Learned estimates of DFT results for materials that may not exist (not first-principles results)

ML-r2SCAN+rVV10 run on Cmcm BaPdS2(110) on P63/mmc MnTe(0001), fit 2 (remark: this method failed a lab check) finished: work of separation per unit area = 0.35 J m⁻²
ML-HSE run on BaRu₂Ge₄Se₆ (010) surface in Pbca, from the bulk band edges finished: ionization potential = 2.94 eV
ML-r2SCAN+rVV10 run on Ti₅Te₄(110)/LaCu₂(0001) (remark: this method failed a lab check) finished: work of separation per unit area = 1.48 J m⁻²
ML-r2SCAN+rVV10 run on MoSi₂N₄ monolayer supported on NbSe₂ finished: rigid work of separation = 0.30 J m⁻²
ML-r2SCAN+rVV10 run on C in P6₃/mmc, dilute W impurity finished: impurity solution energy relative to its pure element = 4.81 eV
ML-r2SCAN with HSE06 band edges run on BaZn(CO3)F2 in P63/m, Li on Zn's site (remark: further charges may be stable) finished: charge-state transition level (0/1-) referenced to the VBM = 1.70 eV
ML-r²SCAN run on ZnMg₂SN₄ (110) surface in P-1 finished: ionization potential = 4.64 eV
ML-r2SCAN+rVV10 run on amorphous (TiO₂)₀.₅₃₇(Y₂O₃)₀.₂₅(ZrO₂)₀.₂₁₂ (remark: a learned potential made the glass) finished: formation energy = -3.64 eV per atom
ML-r2SCAN+rVV10 run on amorphous Si55B25Al20 oxide (remark: a learned potential made the glass) finished: modulus of elasticity in tension = 59 GPa
ML-r2SCAN+rVV10 run on CuAu(101) on BeAl2O4(100) (olivine structure) (remark: this method failed a lab check) finished: interface separation energy = 1.36 J m⁻²
ML-HSE run on NpH₃HfPO₅ in P-1 finished: electronic part of the relative permittivity (ε_el) = 3.58
ML-r2SCAN with HSE06 band edges run on Tl₂SrTa₂O₇ (thallium strontium tantalum oxide) in I4/mmm, interstitial O (remark: further charges may be stable) finished: charge-state transition level (1+/0) referenced to the VBM = 0.58 eV
an ML model of the study of a defect (r2SCAN+rVV10, against HSE06's band edges, with one trapped carrier's self-interaction removed) run on ZnBe₂S₃ (zinc beryllium sulfide) in Cmc2₁, F atom occupying a S lattice site (remark: further charges may be stable) finished: ΔH_f of the defect at E_F = E_VBM + E_g/2 in its most favorable growth limit = 1.74 eV
ML-r2SCAN+rVV10 run on Ce2GeI2 in P-3m1, at 300 K finished: phonon thermal conductivity of the isotopically pure crystal = 3.3 W m-1 K-1
ML-r²SCAN run on intermetallic LaCe₃Fe₆Ni₂ in Fmmm finished: compression modulus = 81 GPa
ML-r²SCAN run on Mg₂As₂O₇ in P6₃ finished: electron band mass = 0.44 m0